Estimated by a model fitted to DFT

According to ML-estimated r²SCAN+rVV10, a tetragonal WB(001)/cubic DyH2(111) junction has a work of separation of 2.78 J/m². According to ML-estimated r²SCAN+rVV10, a cubic YB6(111)/tetragonal BaCu2O2(100) junction (remark: this method failed a lab check: work of separation) has a work of separation of 1.27 J/m². At the ML-estimated r²SCAN+rVV10 level, an orthorhombic PtSi(011)/monoclinic Nb6C5(110) junction shows a work of separation of 3.06 J/m². At the ML-estimated r²SCAN+rVV10 level, P21/m In6S7(001) on I-42d AgAlTe2(110) shows a work of separation of 0.43 J/m².